Surrogate-model predictions

{"formula": "ferroelectric orthorhombic hafnium(IV) oxide", "case": "Mo-for-Hf substitution neighboring a Ca-for-Hf substitution", "xc": "ML-HSE", "remark": "shallow levels aren't counted", "(-/2-) defect level above the top of the valence band [eV]": 3.63}
{"formula": "hexagonal gallium mononitride", "case": "Y-for-Ga substitution neighboring an As-for-N substitution", "xc": "estimated HSE", "binding energy Eb (EF at the VBM, positive means attraction) [eV]": 0.01}
{"formula": "monoclinic zirconium(IV) oxide", "case": "Bi diffusing interstitially, +5 charge state", "xc": "ML-predicted r²SCAN", "migration barrier [eV]": 2.29}
{"formula": "ZrSiO4", "sg": "I41/amd", "case": "Ag on Zr's site next to Mg on Si's site", "xc": "estimated HSE", "binding energy Eb (Ag_Zr⁻ + Mg_Si²⁻ → (Ag_Zr–Mg_Si)³⁻, positive means attraction) [eV]": 0.14}
{"formula": "4H-SiC", "sg": "P63mc", "case": "Be on Si's site next to interstitial Cr", "xc": "surrogate HSE", "binding energy Eb (Be_Si²⁻ + Cr_i⁺ → (Be_Si–Cr_i)⁻, positive means attraction) [eV]": 2.17}
{"formula": "rutile TiO2", "sg": "P42/mnm", "case": "Sc on Ti's site next to Zr on Ti's site", "xc": "surrogate HSE", "remark": "shallow levels aren't counted", "(+/0) defect level above the top of the valence band [eV]": 0.31}
{"formula": "alpha-quartz silicon(IV) oxide", "case": "K interstitial neighboring a P-for-O substitution", "xc": "estimated HSE", "remark": "shallow levels aren't counted", "(+/0) defect level above the top of the valence band [eV]": 2.96}
{"formula": "InP", "sg": "F-43m", "case": "Al migration by the vacancy mechanism, zinc-blende, on In's site, paired with a vacancy of In, charge -3", "xc": "surrogate r²SCAN", "migration barrier [eV]": 2.24}
{"formula": "alpha-aluminum(III) oxide", "case": "Ti-for-Al substitution neighboring a Sn-for-Al substitution", "xc": "ML-predicted HSE", "binding energy Eb (Sn_Al⁺ + Ti_Al⁺ → (Sn_Al–Ti_Al)²⁺, positive means attraction) [eV]": -0.4}
{"formula": "ordered ferroelectric Hf0.5Zr0.5O2", "case": "As diffusing interstitially, +1 charge state", "xc": "ML-predicted r²SCAN", "migration barrier [eV]": 1.29}
{"formula": "2H-aluminium nitride", "case": "N self-interstitial neighboring an Al-site vacancy", "xc": "ML-estimated HSE", "binding energy Eb (neutral defects, positive means attraction) [eV]": 4.38}
{"formula": "zinc-blende SiGe", "sg": "F-43m", "case": "Li on Ge's site next to P on Si's site, an ordered alloy", "xc": "ML-estimated HSE", "binding energy Eb (Li_Ge²⁻ + P_Si⁺ → (Li_Ge–P_Si)⁻, positive means attraction) [eV]": 1.35}